Properties predicted by machine learning for possibly hypothetical materials (not first-principles results).

Calculations on monolayer α-In2Se3 (octahedral indium down) in contact with aluminum(110) with ML-r²SCAN+rVV10 with HSE06 band edges (remark: this method failed a lab check) yield an n-type Schottky barrier height of -0.34 eV.

With ML-r²SCAN+rVV10 with HSE06 band edges, we obtain for monolayer gallium selenide in contact with titanium diselenide (remark: this method failed a lab check) an n-type Schottky barrier height of 2.05 eV.

Calculations on monolayer MoSSe (Se side down) on Y(0001) with ML-r²SCAN+rVV10 with HSE06 band edges (remark: this method failed a lab check) yield an n-type Schottky barrier height of 0.63 eV.

Calculations on monolayer molybdenum diselenide in contact with copper(100) with ML-r²SCAN+rVV10 with HSE06 band edges (remark: this method failed a lab check) yield an n-type Schottky barrier height of 0.67 eV.

With ML-r²SCAN+rVV10 with HSE06 band edges, we obtain for monolayer PtTe2 on Cd(10-10) (remark: this method failed a lab check) an n-type Schottky barrier height of 0.66 eV.

With ML-r²SCAN+rVV10 with HSE06 band edges, we obtain for monolayer MoSe2 on Ti3C2Cl2 (remark: this method failed a lab check) an n-type Schottky barrier height of 0.82 eV.

Calculations on monolayer zirconium nitride chloride in contact with tantalum diselenide with ML-r²SCAN+rVV10 with HSE06 band edges (remark: this method failed a lab check) yield an n-type Schottky barrier height of 0.99 eV.

With ML-r²SCAN+rVV10 with HSE06 band edges, we obtain for monolayer zirconium trisulfide in contact with tantalum diselenide (remark: this method failed a lab check) an n-type Schottky barrier height of 0.93 eV.

With ML-r²SCAN+rVV10 with HSE06 band edges, we obtain for monolayer molybdenum ditelluride in contact with silver(100) (remark: this method failed a lab check) an n-type Schottky barrier height of 0.47 eV.

With ML-r²SCAN+rVV10 with HSE06 band edges, we obtain for monolayer antimonene in contact with PtTe (remark: this method failed a lab check) an n-type Schottky barrier height of 1.11 eV.

Calculations on monolayer hafnium diselenide in contact with titanium diselenide with ML-r²SCAN+rVV10 with HSE06 band edges (remark: this method failed a lab check) yield an n-type Schottky barrier height of 0.66 eV.

Calculations on monolayer platinum ditelluride in contact with tin(101) with ML-r²SCAN+rVV10 with HSE06 band edges (remark: this method failed a lab check) yield an n-type Schottky barrier height of 0.70 eV.

With ML-r²SCAN+rVV10 with HSE06 band edges, we obtain for monolayer titanium trisulfide in contact with bismuth(0001) (remark: this method failed a lab check) an n-type Schottky barrier height of 0.24 eV.

Calculations on monolayer gallium(II) sulfide in contact with iron(110) with ML-r²SCAN+rVV10 with HSE06 band edges (remark: this method failed a lab check) yield an n-type Schottky barrier height of 0.74 eV.

Calculations on monolayer phosphorene in contact with tantalum diselenide with ML-r²SCAN+rVV10 with HSE06 band edges (remark: this method failed a lab check) yield an n-type Schottky barrier height of 1.33 eV.

With ML-r²SCAN+rVV10 with HSE06 band edges, we obtain for monolayer bismuth telluride in contact with gold(110) (remark: this method failed a lab check) an n-type Schottky barrier height of -0.67 eV.